A fitted model's guesses (not first-principles results):

## NiInGa2 [Cmcm], (100) surface
ML-DFT-r2SCAN results
workfunction: 4.4 eV

## Zr(0001)–monolayer BiOCl interface
ML-r²SCAN+rVV10 with HSE06 band edges results
remark: this method failed a lab check
electron injection barrier: 0.6 eV

## La2Cu2Si3 [Cmcm, no. 63], (110) surface plane
ML-DFT-r2SCAN results
workfunction: 3.1 eV

## Gd7DyAg8Te4S12 [P3m1]
ML-r²SCAN+rVV10 results
effective hole mass: 0.7 m0